Machine-learning estimates, not calculations

When Im-3m Ta(100) on Pmmn CrSBr(001) is calculated with ML-estimated r²SCAN+rVV10 (remark: this method failed a lab check: work of separation), the work of separation is 0.85 J/m².